According to ML-r²SCAN+rVV10 with HSE06 band edges, interstitial Tb in Na4TbSe4S2 in R-3m (remark: further charges may be stable; 4f levels left out) has a transition level ε(1+/0) measured from the VBM of 1.29 eV.
According to ML-DD-RSH-CAM, C on O's site in Ag2PO3F in C2/c (remark: further charges may be stable) has a transition level ε(1+/0) measured from the VBM of 1.47 eV.
At the ML-hybrid DFT (HSE06) level, a platinum atom occupying a gallium lattice site (Pt_Ga) in GaAl7O12 (gallium aluminum oxide) in R-3 (remark: further charges may be stable) shows a transition level ε(1+/0) measured from the VBM of 3.90 eV.
At the ML-r²SCAN with HSE06 band edges level, a carbon atom occupying an oxygen lattice site (C_O) in triclinic Mg2B2O5 (remark: further charges may be stable) shows a transition level ε(1+/0) measured from the VBM of 2.19 eV.
At the ML-DD-RSH-CAM level, a copper atom occupying a magnesium lattice site (Cu_Mg) in LiMgMoN3 (lithium magnesium molybdenum nitride) in Cc (remark: further charges may be stable) shows a transition level ε(1+/0) measured from the VBM of 1.08 eV.
According to ML-r²SCAN with HSE06 band edges, a nitrogen-site vacancy (V_N) in C6H14N4 in C2/c (remark: further charges may be stable) has a transition level ε(1+/0) measured from the VBM of 1.04 eV.
At the ML-hybrid DFT (HSE06) level, a selenium-site vacancy (V_Se) in CsAsSe2 in Pbca (remark: further charges may be stable) shows a transition level ε(1+/0) measured from the VBM of 0.62 eV.
According to ML-r²SCAN with HSE06 band edges, a bromine atom occupying an oxygen lattice site (Br_O) in Al25GaBi4O45 (aluminum gallium bismuth oxide) in P-1 (remark: further charges may be stable) has a transition level ε(1+/0) measured from the VBM of 3.82 eV.
At the ML-r²SCAN with HSE06 band edges level, an oxygen-site vacancy (V_O) in Cs4TiO4 (cesium titanium oxide) in P42/nmc (remark: further charges may be stable) shows a transition level ε(1+/0) measured from the VBM of 3.13 eV.
According to ML-DD-RSH-CAM, a platinum atom occupying a sodium lattice site (Pt_Na) in Na8ZrO6 (sodium zirconium oxide) in R-3 (remark: further charges may be stable) has a transition level ε(1+/0) measured from the VBM of 4.43 eV.
At the ML-hybrid DFT (HSE06) level, selenium on the zinc site (Se_Zn) in Zn4SeS3 in R3m (remark: further charges may be stable) shows a transition level ε(1+/0) measured from the VBM of 0.40 eV.
At the ML-r²SCAN+rVV10 with HSE06 band edges level, a bromine atom occupying a selenium lattice site (Br_Se) in WSe2 (tungsten selenide) in P63/mmc (remark: further charges may be stable) shows a transition level ε(1+/0) measured from the VBM of 1.20 eV.
At the ML-r²SCAN with HSE06 band edges level, Mg on Am's site in AmBe3SeO3F7 in P21/m (remark: further charges may be stable) shows a transition level ε(1+/0) measured from the VBM of 0.99 eV.
According to ML-hybrid DFT (HSE06), Sc on Cs's site in ScCsTe2 in P-421m (remark: further charges may be stable) has a transition level ε(1+/0) measured from the VBM of 1.46 eV.
According to ML-r²SCAN+rVV10 with HSE06 band edges, V on Ni's site in NiO2 in P-3m1 (remark: further charges may be stable) has a transition level ε(1+/0) measured from the VBM of 1.57 eV.
At the ML-r²SCAN with HSE06 band edges level, C on N's site in Be7C2N2 in Pmma (remark: further charges may be stable) shows a transition level ε(1+/0) measured from the VBM of 0.02 eV.